Values estimated by a neural network for materials that may not exist (not simulated directly)

Calculations on a Rh (001) coating on BiOCl (001) with ML-r2SCAN+rVV10 with HSE06 band edges yield an Ec − EF at the interface of 0.06 eV.
Calculations on a CuPd (110) coating on Sn-terminated SrSnO₃ (010) with ML-r2SCAN+rVV10 with HSE06 band edges yield an Ec − EF at the interface of 1.27 eV.